Learned estimates of DFT results for possibly hypothetical materials (not calculations).

ML-r²SCAN run on Sr2Ag2IrO6 (31-1) in C2/m, monoclinic finished: ionization potential = 4.74 eV